Surrogate-model predictions

Y<sub>2</sub>Si<sub>2</sub>O<sub>7</sub>(110) covered by IrSi(101) / surrogate r²SCAN+rVV10 (remark: this method failed a lab check: work of separation) / work of separation W<sub>sep</sub>: 1.04 J/m²
CuBS<sub>2</sub>(101) covered by α-W(110) / surrogate r²SCAN+rVV10 (remark: this method failed a lab check: work of separation) / work of separation W<sub>sep</sub>: 2.85 J/m²
Ge<sub>3</sub>N<sub>4</sub>(10-10) covered by ScAl<sub>3</sub>(100) / surrogate r²SCAN+rVV10 (remark: this method failed a lab check: work of separation) / work of separation W<sub>sep</sub>: 2.64 J/m²
K<sub>2</sub>PtS<sub>2</sub>(001) covered by Pb(100) / surrogate r²SCAN+rVV10 (remark: this method failed a lab check: work of separation) / work of separation W<sub>sep</sub>: 0.42 J/m²